* Ni(SON)2 (P-1), (001) surface: ML-r2SCAN+rVV10 ionization potential 5.85 eV
* bilayer PbSb2Te2S2: ML-r2SCAN+rVV10 (remark: this method failed a lab check) work of separation 0.306 J/m²
* hexagonal Zr5Sn3S (P63/mcm): ML-r2SCAN resistivity at 300 K 62 μΩ cm
* PbTe23S11O80(SO4) (P1): ML-r2SCAN+rVV10 shear modulus 23.8 GPa
* hexagonal NiPd (10-12) (P-6m2): ML-r2SCAN work function 4.60 eV
* Cmc21 Ge2ON2(100)/I4/mmm Ca2ZnN2(001) heterojunction: ML-r2SCAN+rVV10 with HSE06 band edges valence offset (film less substrate) -2.82 eV
* VRh on GaAs(001): ML-r2SCAN with HSE06 band edges (remark: this method failed a lab check) electron barrier 0.62 eV
* glassy Fe49Co32B19 (at.%): ML-r2SCAN (remark: a learned potential made the glass) formation energy 0.02 eV/atom